Surrogate-model predictions (not first-principles results):

When the (010) surface of Rb2GeSe3 in C2/m is calculated with an ML model of the study of adsorption in HSE06+D4 (starting from r²SCAN's structures), the adsorption energy of CO by HSE06+D4 is -0.23 eV.
We ran ML-r²SCAN on the (0001) surface of NaTh2Ga2Ge2N2 in P-3m1 and found that its adsorption energy of H by r2SCAN is -0.24 eV.
We ran ML-r²SCAN on the (10-17) face of W₂B₃ in R-3m and found that its adsorption energy of CO by r2SCAN is -1.99 eV.
When the (11-20) face of CoNi₂Mg₃ in P-3m1 is calculated with ML-RPBE, the adsorption energy of COOH by RPBE is -1.44 eV.